<!-- Al3C3Dy (#194) ML-estimated c-axis lattice constant: 1.97 nm -->